Calculated results with some random noise added

At the approximate HSE level, the (Cd(Ga)–Cd(Ga)) defect complex in GaP shows a binding energy (positive if they attract) (Cd_Ga(-1) + Cd_Ga(-1) → Cd_Ga–Cd_Ga(-2)) of -0.41 eV. At the approximate HSE level, the (C(O)–Mg(Al)) defect complex in sapphire (Al2O3) (remark: C_O–Mg_Al(-3) has rearranged away from the named sites) shows a transition level below conduction band (-2/-3) of 3.15 eV. At the approximate r²SCAN level, Ag migration by the vacancy mechanism in TiSi2 (Fddd) (C54, on Ti's site, paired with a vacancy of Ti) shows a migration barrier (along [0 1 1]) of 4.35 eV. At the approximate HSE level, the (Zr(Y)–V(Y)) defect complex in C-type Y2O3 (remark: the host may rearrange around Zr_Y–v_Y(+2); the host may rearrange around v_Y(+1)) shows a binding energy (positive if they attract) (Zr_Y(+1) + v_Y(+1) → Zr_Y–v_Y(+2)) of -0.14 eV. At the approximate HSE level, Na on Zn's site next to a vacancy of Zn in zinc-blende ZnS (F-43m) (remark: the host may rearrange around Na_Zn–v_Zn(0); Na_Zn–v_Zn can rearrange into a lower defect) shows a binding energy (positive if they attract) (between neutral defects) of 1.39 eV. According to approximate HSE, the (C(O)–Mg(Ga)) defect complex in beta-Ga2O3 has a transition level above valence band (0/-1) of 3.31 eV. According to approximate HSE, interstitial Cr (Cr(i)) diffusion in MoS2 (P6_3/mmc, no. 194) (bulk 2H, +1 charge state, unpaired electrons: 5) has a migration barrier (within the (0 0 1) plane) of 0.39 eV. According to approximate HSE, the (Ca(Al)–Si(Al)) defect complex in AlN has a transition level above valence band (+1/0) of 0.42 eV. According to approximate HSE, Cl on C's site next to Ti on Si's site in 4H-SiC (P63mc) has a transition level above valence band (0/-1) of 3.19 eV. According to approximate HSE, Al on Si's site next to F on O's site in HfSiO4 (I41/amd) has a binding energy (positive if they attract) (Al_Si(-1) + F_O(+1) → Al_Si–F_O(0)) of 1.39 eV. At the approximate HSE level, Hf on La's site next to Zr on La's site in hexagonal La2O3 (P-3m1) shows a binding energy (positive if they attract) (Hf_La(+1) + Zr_La(-1) → Hf_La–Zr_La(0)) of 0.63 eV. At the approximate HSE level, the (V(Ge)–H(i)) defect complex in zinc-blende Si0.5Ge0.5 (F-43m, no. 216) (ordered alloy) (remark: v_Ge–H_i(-1) can rearrange into a lower defect; v_Ge–H_i(-2) can rearrange into a lower defect) shows a transition level above valence band (-1/-2) of 0.69 eV. According to approximate r²SCAN, the Si–vacancy pair moving on the Ge sublattice in Ge (-2 charge state, unpaired electrons: 2) (remark: The lowest form has the vacancy as far from the guest as the definition allows, so they may repel, and be kept together only by the definition; At the lowest form or the saddle a carrier is only weakly bound, and spreads over much of the supercell; If the spin changes on the way, to 0 unpaired electrons, the barrier in r2SCAN could be as low as 0.39 eV; If the spin changes on the way, to 0 unpaired electrons, the barrier in HSE06 could be as low as 0.41 eV) has a migration barrier (in all three dimensions) of 0.55 eV. According to approximate HSE, interstitial In (In(i)) diffusion in Sc2O3 (Ia-3, no. 206) (bixbyite, +3 charge state) has a migration barrier (in all three dimensions) of 1.79 eV. At the approximate r²SCAN level, the C–vacancy pair moving on the O sublattice in Y3Al5O12 (Ia-3d, no. 230) (garnet, neutral) shows a migration barrier (in all three dimensions) of 2.98 eV. According to approximate HSE, Cl on Se's site next to N on Se's site in zinc-blende ZnSe (F-43m) has a binding energy (positive if they attract) (between neutral defects) of 3.28 eV. According to approximate HSE, Si on Hf's site next to a vacancy of O in HfO2 (Pca21) has a transition level below conduction band (+2/+1) of 1.86 eV. According to approximate HSE, C on P's site next to Sn on In's site in zinc-blende InP (F-43m) has a binding energy (positive if they attract) (Fermi level at the valence band's top) of 0.53 eV. According to approximate HSE, the (C(O)–Ga(Hf)) defect complex in ordered Hf0.5Zr0.5O2 (Pc, no. 7) (ordered alloy) has a binding energy (positive if they attract) (C_O(+2) + Ga_Hf(-1) → C_O–Ga_Hf(+1)) of 2.82 eV. According to approximate HSE, W on In's site next to interstitial H in bixbyite In2O3 (Ia-3) has a transition level above valence band (+4/+3) of 2.2 eV. According to approximate HSE, N on O's site next to a vacancy of In in InGaZnO4 (P2/m) (an ordered alloy) (remark: N_O–v_In(+4) may not be converged; N_O–v_In(+2) may not be converged) has a transition level above valence band (+4/+2) of 1.01 eV. According to approximate HSE, the (C(O)–C(Si)) defect complex in low quartz (SiO2) has a binding energy (positive if they attract) (between neutral defects) of 3.01 eV. According to approximate HSE, the (N(O)–Sr(Zr)) defect complex in monoclinic ZrO2 (P2_1/c, no. 14) (remark: N_O–Sr_Zr(0) has rearranged away from the named sites; the host may rearrange around N_O–Sr_Zr(0)) has a transition level above valence band (0/-1) of 2.55 eV. According to approximate r²SCAN, Pd migration by the vacancy mechanism in Au (Fm-3m) (fcc, on Au's site, paired with a vacancy of Au) has a migration barrier (in all three dimensions) of 0.7 eV.